formula	functional	remark	conduction band offset ΔE_c (positive if lower in the first layer) [eV]
junction between In0.0625Ga0.9375As0.6875Sb0.3125 and ZnTe0.6875S0.3125 (substrate: InP0.9375Sb0.0625(110))	ML-HSE06 with spin–orbit coupling	this method failed a lab check	0.6
junction between GaSb0.1875As0.8125 and Ga0.125Al0.875As (substrate: In0.3125Ga0.6875P(110))	ML-HSE06 with spin–orbit coupling	this method failed a lab check	-0.1